| crystal | symmetry | method | remark | estimated band gap [eV] |
|---|---|---|---|---|
| CuInNb4Se8 | R3m | ML-r²SCAN | - | 0.00 |
| Fr2PuBr5 | Pmmm | ML-r2SCAN+U | - | 1.74 |
| CoNi2Al3 | P4/mmm | ML-r²SCAN | - | 0.00 |
| Cs4Au2BiAs | Cm | ML-r2SCAN+rVV10 | - | 1.09 |
| AgTiSbO5 | P63/mmc | ML-r²SCAN | - | 1.54 |
| CaV(BO3)2 | P4bm | ML-r2SCAN+U | - | 1.86 |
| AgCuCdGeSe4 | I-4 | ML-r²SCAN | - | 0.15 |
| CdMnGeO4 | Imma | ML-r2SCAN+U | - | 0.46 |
| Cr2B3Mo2N | Cmme | ML-r²SCAN | - | 0.00 |
| Er9Si4Ge9Ru6 | Pmmm | ML-r²SCAN | 4f levels left out | 0.00 |
| CsGa2O4 | P21/m | ML-r²SCAN | - | 0.31 |
| BaSi6 | Im-3m | ML-r²SCAN | - | 0.00 |